Machine-learning estimates, not calculations

ML-estimated HSE06 run on bulk 2H-WSe2, interstitial Cr next to interstitial H finished: binding energy (positive if they attract) (Cr_i(+2) + H_i(+1) → Cr_i–H_i(+3)) = -0.61 eV
estimated r2SCAN run on Y2O3 (Ia-3), titanium migration by the interstitial mechanism, bixbyite, charge 0 finished: energy barrier for diffusion (excluding formation) = 1.57 eV
ML-HSE06 run on SiGe, ordered as zinc blende (the real alloy is random), As on Si's site next to Y on Ge's site finished: binding energy of the pair in charge state 0 = 0.84 eV
ML-HSE06 run on bixbyite In2O3, Ca at an In site next to S at an O site (remark: shallow levels aren't counted) finished: thermodynamic +5/+3 level above the valence band = 1.11 eV
ML-estimated HSE06 run on zinc-blende ZnSe, Mn on Zn's site next to Y on Zn's site (remark: shallow levels aren't counted) finished: position of the +2/+1 level above the VBM = 0.02 eV
ML-predicted HSE06 run on Hf0.5Zr0.5O2 in hafnia's polar orthorhombic form, with Hf and Zr in alternate (001) planes, Al on Hf's site next to B on Hf's site finished: neutral-state association energy = 1.27 eV
ML-estimated HSE06 run on hexagonal La2O3, P on O's site next to Zn on La's site finished: binding energy (positive if they attract) (Fermi level at mid-gap) = 1.85 eV
estimated HSE06 run on B1 MgO, Ba substituting for Mg paired with a single S atom replacing O at nearest-neighbour distance finished: charge-conserving binding energy for Ba_Mg(+2) + S_O(+2) → Ba_Mg–S_O(+4) = 1.11 eV